# Output of a DFT surrogate for materials that may not exist (not first-principles results)

When Pr4V5Ge4O22 in P-1 is calculated with ML-r2SCAN+U, the me* is 2.9 m_0.
When Na4Ga3Si3O12Cl in P-43n is calculated with ML-DFT (r2SCAN), the me* is 0.49 m_0.